Estimated by a model fitted to DFT

Compound, Space group, Case, Method, Migration barrier [eV]
α-quartz SiO2, -, "vacancy-mediated selenium diffusion on the oxygen sublattice, q = 0", ML-r²SCAN, 4.95
In1 P1, -, "Al(i) migration, q = +3", surrogate HSE06, 1.5
bixbyite Y2O3, -, "vacancy-mediated strontium diffusion on the yttrium sublattice, q = -4", surrogate r²SCAN, 2.64
diamond-cubic C, -, "Ag(i) migration, q = -1", ML-estimated r²SCAN, 5.07
ZnO, P63mc, "Mo migration by the interstitial mechanism, wurtzite, charge +2", ML-estimated HSE06, 1.07
rock-salt ZrN, -, vacancy-mediated barium diffusion on the nitrogen sublattice, ML-predicted r²SCAN, 3.71
4H-SiC, -, "vacancy-mediated nickel diffusion on the carbon sublattice, q = +1", ML-estimated r²SCAN, 4.64
Te1 Zn1, -, "Pt(i) migration, q = 0", estimated HSE06, 0.59
Al1 As1, -, "Pd(i) migration, q = 0", ML-predicted r²SCAN, 0.43
zinc-blende BAs, -, "vacancy-mediated lithium diffusion on the boron sublattice, q = -1", surrogate HSE06, 3.43
rutile TiO2, -, "Br(i) migration, q = +3", ML-predicted r²SCAN, 1.24
Cd1 Te1, -, "vacancy-mediated oxygen diffusion on the tellurium sublattice, q = +2", ML-r²SCAN, 1.22
fluorite-type CaF2, -, "As(i) migration, q = -1", ML-predicted HSE06, 0.73
BeO, P63mc, "Cu migration by the interstitial mechanism, wurtzite, charge +2", estimated HSE06, 0.82
InGaAs2, P-4m2, "Li migration by the interstitial mechanism, ordered zinc-blende, charge +1", ML-estimated r²SCAN, 0.48
Al2O3, R-3c, "Ga migration by the interstitial mechanism, corundum, charge -1", ML-r²SCAN, 1.58
LaAlO3, R-3c, "As migration by the interstitial mechanism, rhombohedral, charge +5", ML-predicted HSE06, 2.47
N1 Ti1, -, vacancy-mediated bromine diffusion on the titanium sublattice, ML-r²SCAN, 3.81
ZnSe, F-43m, "P migration by the vacancy mechanism, zinc-blende, on Se's site, paired with a vacancy of Se, charge +3", estimated HSE06, 1.49
Si, -, "W(i) migration, q = 0", ML-estimated r²SCAN, 1.97
YOF, R-3m, "Cr migration by the interstitial mechanism, rhombohedral, charge +1", ML-estimated HSE06, 2.02
GaN, P63mc, "Co migration by the interstitial mechanism, wurtzite, charge +3", estimated r²SCAN, 1.98
MgO, Fm-3m, "Mn migration by the vacancy mechanism, rock-salt, on Mg's site, paired with a vacancy of Mg, charge -2", surrogate r²SCAN, 1.94
Ge, -, "vacancy-mediated vanadium diffusion on the germanium sublattice, q = -1", ML-predicted r²SCAN, 1.44